Approximate values: calculated results with some random noise added.

Result for a WSTe/Mo$_{0.25}$W$_{0.75}$Se$_2$ van der Waals heterostructure, approximate r2SCAN+rVV10 with HSE06 band edges level, electron barrier from the lower sheet into the upper: 0.61 eV.
Estimated lowest energy found relative to the nearest pair (charge +2, 3.43 Å apart) for the Y-vacancy pair ($\mathrm{Y_{Al}}$–$\mathrm{V_{O}}$) in corundum (alumina) (approximate r2SCAN): 1.27 eV.
In this work, the shift of the band offsets (In0.25Ga0.75N less GaN) for Sc substituting for Ga or In at the In$_{0.25}$Ga$_{0.75}$N/GaN(0001) interface (0.95×10¹⁴ atoms/cm²) (remark: a nearly equal site gives another shift) at the approximate r2SCAN level is about 0.06 eV.
For the As-As pair ($\mathrm{As_{Te}}$–$\mathrm{As_{Te}}$) in zincblende cadmium telluride (remark: the host may rearrange around As_Te–As_Te(0)), the binding energy (positive if they attract) (between neutral defects) at the approximate HSE06 level of theory is 0.51 eV.
Approximate r2SCAN binding energy (positive if they attract) (Mg_In(0) + Zr_In(+1) → Mg_In–Zr_In(+1)) for the Mg-Zr pair ($\mathrm{Mg_{In}}$–$\mathrm{Zr_{In}}$) in bixbyite indium oxide: about 0.42 eV.
Q: What is the approximate r2SCAN shift of the band offsets (In0.5Ga0.5As less InP) for Sb substituting for As or P at the In$_{0.5}$Ga$_{0.5}$As/InP(001) interface (1.43×10¹⁴ atoms/cm²)? A: about -0.01 eV.
Within the approximate r2SCAN approximation, the segregation energy (from the interior of GaN) for F_i at the Al$_{0.25}$Ga$_{0.75}$N/GaN(0001) heterointerface (2.85×10¹⁴ atoms/cm²) takes the value -0.20 eV.
Result for Be substituting for Ga or In at the In$_{0.5}$Ga$_{0.5}$As/InP(001) interface (1.43×10¹⁴ atoms/cm²), approximate r2SCAN level, energy relative to the main interface site (in place of In, in the interior of In0.5Ga0.5As): 0.03 eV.
For Na in the Ti matrix (T = 800 K), the segregation energy at the deepest site expected from approximate r2SCAN is -0.2 eV.
Entry for In on Ga's site next to Li on Ga's site in wurtzite GaN (P63mc): approximate HSE06 binding energy (positive if they attract) (between neutral defects) = -0.39 eV.
The approximate r2SCAN functional places the migration barrier (in all three dimensions) for B migration by the interstitial mechanism in TiO2 (I41/amd, anatase, charge +3) at about 1.07 eV.
With approximate r2SCAN, the upper bound on the migration barrier (in all three dimensions) for Y migration by the vacancy mechanism in Ga2O3 (C2/m, β-phase, on Ga's site, paired with a vacancy of Ga, charge -3) (remark: r2SCAN's barrier changed by +0.34 eV from the smaller supercell to the larger, so it may not be converged in the cell's size; In r2SCAN a form with the empty site further from the guest, or the host further rearranged, lies up to 0.2 eV below the lowest compact form) is about 2.68 eV.
In this work, the upper bound on the migration barrier (in all three dimensions) for vacancy-mediated Se diffusion on the S sublattice in bulk 2H-molybdenum disulfide (net charge 0) (remark: At the highest saddle the closed shell isn't the lowest electronic state; If the spin changes on the way, to 2 unpaired electrons, the barrier in r2SCAN could be as low as 2.49 eV; If the spin changes on the way, to 2 unpaired electrons, the barrier in HSE06 could be as low as 2.41 eV) at the approximate r2SCAN level is 5.54 eV.
The approximate r2SCAN prediction for the top of the highest hop in which the guest moves of Mg migration by the vacancy mechanism in CaF2 (Fm-3m, fluorite-type, on Ca's site, paired with a vacancy of Ca, charge -2) is about 1.2 eV.
